{"formula": "Cs2CrCuSe2O2", "sg": "P1", "xc": "ML-DFT-HSE06", "estimated VBM–CBM gap [eV]": 1.3}
{"formula": "Sr4Mn2As2Te3", "sg": "P1", "xc": "ML-DFT-HSE06", "estimated VBM–CBM gap [eV]": 1.9}